Approximate values from a learned model for known or invented materials (not simulated directly)

Formula & Space group & System & Functional & Remark & Result \\
\hline
Hf4Mg4In4Ga3Sn & P-3m1 & - & ML-r2SCAN meta-GGA & - & absorptive part of the interband relative permittivity at 0.5 eV 57 \\
TiAl2O5 & P21, No. 4 & - & ML-r2SCAN meta-GGA & - & square of the maximum thickness-mode electromechanical coupling factor 0.3 % \\
Cr3Al3Y2Nd4S12O6 & P-1, No. 2 & - & ML-r2SCAN meta-GGA & - & elastic tensor component C12 60 GPa \\
Nd6Pd3Se8S4 & C2/m & at 300 K & ML-r2SCAN+rVV10 & - & median phonon scattering time for heat-carrying modes 6 ps \\
GeO2 & P3121 & As on O's site & ML-HSE06 hybrid DFT & further charges may be stable & (0/−) acceptor level below the conduction band 1.5 eV \\
SnNa8As4 & Fd-3m, No. 227 & - & ML-r2SCAN meta-GGA & - & Debye temperature from the first moment of the phonon density of states 258 K \\
GaInF6 & R-3, No. 148 & - & ML-r2SCAN meta-GGA & - & effective longitudinal optical phonon frequency 49 meV \\
Ag3Cu2Ti10Sc12 & Cmcm, No. 63 & - & ML-r2SCAN meta-GGA & - & absorptive part of the interband relative permittivity at 0.75 eV 49 \\